Estimated by a model fitted to DFT

Calculations on Mo₃Si(111) on BaZnO₂(101̄0) with estimated r2SCAN+rVV10 (remark: this method failed a lab check: work of separation) yield a work of separation of 2.49 J/m². With estimated r2SCAN+rVV10, we obtain for LaCuOS(001) on MgAl₂O₄(100) a work of separation of 1.38 J/m². With estimated r2SCAN+rVV10, we obtain for Pt(111) on Y₂C(101̄4) a work of separation of 4.04 J/m². Calculations on PdGa(110) on NiSi(001) with estimated r2SCAN+rVV10 yield a work of separation of 3.2 J/m². With estimated r2SCAN+rVV10, we obtain for P4/nmm ZrS(001) on C2/m SrBi2O4(100) (remark: this method failed a lab check: work of separation) a work of separation of 0.38 J/m². With estimated r2SCAN+rVV10, we obtain for CoAl(110) bonded to Al₂O₃(100) (β-gallia structure) (remark: this method failed a lab check: a work of adhesion's change between two substrates) a work of separation of 0.5 J/m². Calculations on Pnma Fe3C(010) on Fm-3m Pb(111) with estimated r2SCAN+rVV10 yield a work of separation of 2.14 J/m². With estimated r2SCAN+rVV10, we obtain for Fd-3m PrPt2(100) on Fm-3m NdTe(100) a work of separation of 1.8 J/m². Calculations on Hf₃Ge₂(110) on AlSb(110) with estimated r2SCAN+rVV10 (remark: this method failed a lab check: work of separation) yield a work of separation of 2.1 J/m². With estimated r2SCAN+rVV10, we obtain for AgMg(110) bonded to O-terminated PtCoO₂(011̄1) (delafossite type) (remark: this method has passed no lab check, and failed one on pairs that react) a work of separation of 2.55 J/m². Calculations on WSi₂(101) on PdCu₃(110) with estimated r2SCAN+rVV10 yield a work of separation of 3.43 J/m². With estimated r2SCAN+rVV10, we obtain for Pm-3m PdCu3(100) on Pnma GeS(100) (remark: this method failed a lab check: work of separation) a work of separation of 1.46 J/m². Calculations on Tm(101̄1) on Ti₅Si₃(0001) with estimated r2SCAN+rVV10 yield a work of separation of 2.92 J/m². With estimated r2SCAN+rVV10, we obtain for TiN(100) on TbNiSb(100) (remark: this method failed a lab check: work of separation) a work of separation of 1.56 J/m². Calculations on Pd(111) on SrF2(110) (fluorite structure) with estimated r2SCAN+rVV10 (remark: this method failed a lab check: a work of adhesion's change between two substrates) yield a work of separation of 0.58 J/m². Calculations on HfB₁₂(111) on ZnGeO₃(0001) with estimated r2SCAN+rVV10 (remark: this method failed a lab check: work of separation) yield a work of separation of 1.12 J/m². With estimated r2SCAN+rVV10, we obtain for Ta₂Se₃(101̄) on Mn₂Au(001) a work of separation of 1.57 J/m². Calculations on TiW(100) [bcc (100)] on Mo₃Si(100) with estimated r2SCAN+rVV10 yield a work of separation of 4.67 J/m². Calculations on Sn(110) on HfS₂(0001) with estimated r2SCAN+rVV10 (remark: this method failed a lab check: work of separation) yield a work of separation of 0.39 J/m². With estimated r2SCAN+rVV10, we obtain for YMg(100) on Al(100) a work of separation of 2.32 J/m². With estimated r2SCAN+rVV10, we obtain for Ta₂Ni(110) on LaOBr(001) (remark: this method failed a lab check: work of separation) a work of separation of 0.91 J/m². Calculations on CuAl₂(110) on RuAl₂(001) with estimated r2SCAN+rVV10 (remark: this method failed a lab check: work of separation) yield a work of separation of 3.02 J/m². Calculations on IrSi(010) on CuSbS₂(001) with estimated r2SCAN+rVV10 (remark: this method failed a lab check: work of separation) yield a work of separation of 1.59 J/m². With estimated r2SCAN+rVV10, we obtain for Mo₅Si₃(101) on HfW₂(111) a work of separation of 5.53 J/m².